Properties predicted by machine learning for materials that may not exist:

| Compound | Functional | Remark | Result |
|---|---|---|---|
| cubic CaO(100) on a tetragonal SrO₂(001) substrate | ML-r2SCAN+rVV10 with HSE06 band edges | - | VBM of CaO relative to SrO₂ 0.36 eV |
| rhombohedral Sr₃P₂O₈(0001) on a hexagonal BeO(10-10) substrate | ML-r2SCAN+rVV10 with HSE06 band edges | - | VBM of Sr₃P₂O₈ relative to BeO 1.14 eV |
| tetragonal BAsO₄(100) on an antifluorite K₂Te(110) substrate | ML-r2SCAN+rVV10 with HSE06 band edges | - | VBM of BAsO₄ relative to K₂Te -4.94 eV |
| cubic SrF₂(111) on an orthorhombic ZnSiN₂(100) substrate, coincidence cell 2 | ML-r2SCAN+rVV10 with HSE06 band edges | - | VBM of SrF₂ relative to ZnSiN₂ -3.88 eV |
| tetragonal BaAl₂Te₄(100) on a cubic Lu₂Ti₂O₇(100) substrate | ML-r2SCAN+rVV10 with HSE06 band edges | - | VBM of BaAl₂Te₄ relative to Lu₂Ti₂O₇ 2.26 eV |
| α-NdB₃O₆(10-1) on a cubic InP(100) substrate, coincidence cell 2 | ML-r2SCAN+rVV10 with HSE06 band edges | 4f levels left out | VBM of NdB₃O₆ relative to InP -3.22 eV |
| cubic K₂O(111) on a sulvanite-type Cu₃VSe₄(110) substrate | ML-r2SCAN+rVV10 with HSE06 band edges | - | VBM of K₂O relative to Cu₃VSe₄ 0.26 eV |
| orthorhombic MgGeN₂(010) on a cubic RbBr(110) substrate | ML-r2SCAN+rVV10 with HSE06 band edges | - | VBM of MgGeN₂ relative to RbBr 1.04 eV |
| Pnma GeS(100) on P42/mnm SnO2(101), fit 2 | ML-r2SCAN+rVV10 with HSE06 band edges | - | VBM of GeS relative to SnO₂ 2.75 eV |
| cubic BeSe(110) on a rhombohedral Cs₂S(0001) substrate | ML-r2SCAN+rVV10 with HSE06 band edges | - | VBM of BeSe relative to Cs₂S -2.36 eV |
| cubic CaF₂(111) on a rhombohedral Ag₃AsSe₃(11-20) substrate | ML-r2SCAN+rVV10 with HSE06 band edges | - | VBM of CaF₂ relative to Ag₃AsSe₃ -4.89 eV |
| cubic BAs(110) on a trigonal SrMg₂As₂(0001) substrate | ML-r2SCAN+rVV10 with HSE06 band edges | - | VBM of BAs relative to SrMg₂As₂ -0.43 eV |
| PbFCl-type CaHBr(001) on a tetragonal CuInS₂(101) substrate | ML-r2SCAN+rVV10 with HSE06 band edges | - | VBM of CaHBr relative to CuInS₂ -1.40 eV |
| γ-Sr₂GeSe₄(100) on a tetragonal SnO₂(110) substrate, coincidence cell 2 | ML-r2SCAN+rVV10 with HSE06 band edges | - | VBM of Sr₂GeSe₄ relative to SnO₂ 2.30 eV |
| B1 NaI(100) on a hexagonal CaIn₂P₂(10-10) substrate | ML-r2SCAN+rVV10 with HSE06 band edges | - | VBM of NaI relative to CaIn₂P₂ -3.54 eV |
| hexagonal InGaO₃(0001) on an orthorhombic MgTe₂O₅(010) substrate | ML-r2SCAN+rVV10 with HSE06 band edges | - | VBM of InGaO₃ relative to MgTe₂O₅ -1.95 eV |